- Sr$_{3}$In(100) surface in Fm-3m, cubic: ML-r²SCAN surface energy 0.45 J/m²
- KBaVS$_{4}$(010) surface in P2$_{1}$/m, monoclinic: ML-r²SCAN surface energy 0.23 J/m²
- P4MnGa2Al in P4/mmm, (102) surface: ML-r²SCAN surface energy 0.67 J/m²
- YRh$_{2}$Ag(0001) surface in P6$_{3}$/mmc, hexagonal: ML-r2SCAN+rVV10 surface energy 1.72 J/m²